Provenance: each value below was estimated by a machine-learned model emulating the named method, and none was calculated or measured. Some random noise has been added.

The ML-estimated r2SCAN data give the interfacial work of separation for Al(001) on Ga2O3(010) (β-gallia structure) with 1.50 ML of C trapped beneath the film (remark: not checked against measurements) as 1.8 J/m2.
Density functional theory with ML-estimated r2SCAN+rVV10 puts the relaxed work of separation (impurity left on the energetically preferred surface) for In(101)/CoSi2(110) (fluorite structure) with Cl at an areal density of 5.0 nm^-2 between film and substrate (remark: this method has passed no lab check, and failed one on pairs that react) at 1.2 J/m².
Turning to Al(001) on TaSi2(0001) (C40 structure) with 8.1e14 atoms/cm² of H where the two meet (remark: this method has passed no lab check, and failed one on pairs that react), the ML-estimated r2SCAN+rVV10 work of separation (relaxed separated slabs minus the joined interface, per unit area, with the impurity on its preferred side) amounts to 1.90 J/m2.
Estimated relaxed adhesion energy (work per area to split the interface, minimized over which surface keeps the impurity) for an interface holding 13.1 atoms/nm² of Cl between Nb(110) and LiYF4(101) (scheelite structure) (remark: not checked against measurements) (ML-estimated r2SCAN): 0.0 J/m².
At the ML-estimated r2SCAN+rVV10 level, the work of separation (relaxed, with the impurity staying on whichever surface gives the lower energy) for the In(101)/NiSi(011) (MnP structure) boundary decorated with 13.1 H atoms per square nanometre (remark: this method has passed no lab check, and failed one on pairs that react) is 0.6 J/m2.
Property: relaxed adhesion energy (work per area to split the interface, minimized over which surface keeps the impurity); system: Fe2P-type Pd2Si(10-11) covered first with B at 3.5 atoms per nm² and then with Cr(110) (remark: not checked against measurements); ML-estimated r2SCAN value: 3.40 J/m².
Note that the ML-estimated r2SCAN impurity-modified work of separation for a layer of Sn(100) on a substrate of W2C(111) (ζ-Fe2N structure) with 8.2e14 atoms/cm² of B sandwiched between them (remark: not checked against measurements) is about 1.0 J/m².
Note on Al(111) deposited over 2.0e14 O atoms per square centimetre on C49-type HfSi2(101) (remark: not checked against measurements): interfacial work of separation (both surfaces relaxed, impurity retained by the one that binds it more strongly) with ML-estimated r2SCAN is 1.7 J/m².
The ML-estimated r2SCAN+rVV10 number for the interfacial work of separation (both surfaces relaxed, impurity retained by the one that binds it more strongly) of an interface holding 8.6 atoms/nm² of Mg between Na(110) and TaN-ended ε-TaN-type TaN(0001) (remark: this method has passed no lab check, and failed one on pairs that react) is 1.3 J/m².
Note that the ML-estimated r2SCAN work of separation for the Rh(111)/β-NaFeO2-type LiGaO2(010) boundary decorated with 5.0 atoms of F per square nanometre (remark: not checked against measurements) is 1.0 J/m².
Question: For a layer of Ca(111) on a substrate of Ti-ended 211 MAX-type Ti2AlC(0001) with 4.1 S atoms per square nanometre sandwiched between them (remark: not checked against measurements), what is the work of separation (relaxed separated slabs minus the joined interface, per unit area, with the impurity on its preferred side) in ML-estimated r2SCAN? Answer: about 1.90 J/m².
The ML-estimated r2SCAN relaxed separation work (lower of the values for leaving the impurity on the film or on the substrate) for a film of Au(111) on MoN-ended δ-MoN-type MoN(11-20) with 1.2e15 atoms/cm² of Cl at the interface (remark: not checked against measurements) is about 0.75 J/m².
System: Tl(0001) on OsB2(110) (ruthenium diboride structure) with N at a dose of 1.2e15 cm^-2 trapped beneath the film (remark: this method has passed no lab check, and failed one on pairs that react); functional: ML-estimated r2SCAN+rVV10; interfacial work of separation: 0.87 J/m².
The interfacial work of separation that ML-estimated r2SCAN assigns to W(110) bonded to TaN(110) (rock salt structure) with F at 0.83 monolayer coverage in between (remark: not checked against measurements) is 0.1 J/m2.
